Mo5N4 [R-3m] by ML-r2SCAN+rVV10 => estimated E_gap 0.0 eV